Neural-network predictions for possibly hypothetical materials

Calculations on amorphous Ge44Te30Se26 with ML-r²SCAN with HSE06's shift (remark: a learned potential made the glass; this method failed a lab check) yield an estimated Tauc gap of 0.59 eV.